Estimated by a model fitted to DFT

Task: estimate the estimated HSE06 result for Li on Si's site next to N on O's site in alpha-quartz SiO2.
Answer: binding energy of the pair in charge state 0 3.64 eV

Task: estimate the ML-predicted HSE06 result for the V_Zr defect with substitutional N on the O site as its nearest neighbour in monoclinic ZrO2 (P21/c) (remark: shallow levels aren't counted).
Answer: energy of the +3/+1 transition above the valence band top 1.99 eV

Q: What does ML-HSE06 give for the Ti-on-B substitution paired with C at a site normally held by N at nearest-neighbour distance in c-BN (remark: shallow levels aren't counted)?
A: The +1/0 ionization level above the VBM is 0.08 eV.

Task: estimate the ML-estimated HSE06 result for Li on Hf's site next to P on O's site in polar orthorhombic HfO2.
Answer: fixed-charge binding energy for Li_Hf(-3) + P_O(+1) → Li_Hf–P_O(-2) 1.68 eV